Predictions of a model fitted to DFT for materials that may not exist (not simulated directly).

Q: What does ML-DFT-HSE06 give for the (100) surface of Mg₂Si₂Sb₃As (C2, no. 5) (from the bulk band edges)?
A: The VBM depth below vacuum is 5.28 eV.

Task: estimate the ML-DFT-HSE06 result for the (011) surface of InH21RuC18O8 (P-1) (from the bulk band edges).
Answer: VBM depth below vacuum 5.86 eV

Q: What does ML-DFT-r2SCAN give for the (10-1) surface of AgPdF₃ (P2₁/m, no. 11) (from the bulk band edges)?
A: The VBM depth below vacuum is 6.25 eV.

Task: estimate the ML-DFT-r2SCAN result for the (001) surface of ErFeSeO₄F₂ (P2₁/m, no. 11) (from the bulk band edges) (remark: 4f levels left out).
Answer: VBM depth below vacuum 7.21 eV

Task: estimate the ML-DFT-r2SCAN result for the (100) surface of Sr₂MgGe₂O₇ (P-42₁m, no. 113) (from the bulk band edges).
Answer: VBM depth below vacuum 7.51 eV

Q: What does ML-DFT-r2SCAN give for the (11-20) surface of strontium metaborate (SrB₂O₄) (R3c, no. 161) (from the bulk band edges)?
A: The VBM depth below vacuum is 6.08 eV.

Task: estimate the ML-DFT-r2SCAN result for the (110) surface of Sr₂CaMoO₆ (Fm-3m, no. 225) (from the bulk band edges).
Answer: VBM depth below vacuum 5.86 eV

Task: estimate the ML-DFT-HSE06 result for the (001) surface of ZnGa2SnAs4 (I-42m) (from the bulk band edges).
Answer: VBM depth below vacuum 4.98 eV